Estimates, from a fitted model

fwiw the ML-estimated highest phonon frequency ω_max of Rb$_4$ZnP$_2$ is 411 cm⁻¹
CsTiAlS$_4$ exhibits an ML-estimated bulk modulus B of 22.9 GPa.
Using Ca$_3$InRhS$_6$? Its ML-estimated volume per atom is 20.6 Å³.
Correction: the ML-estimated band-gap energy of Bi$_{0.99}$Dy$_{0.01}$O$_4$V is 2.59 eV.